Values estimated by a neural network (not simulated directly).

When AuCu5Sn (F-43m) is calculated with ML-DFT (r2SCAN), the plasma frequency ωp is 6.33 eV.
We ran ML-DFT (r2SCAN) on AlMg4Sc3 (Immm) and found that its plasma frequency ωp is 3.24 eV.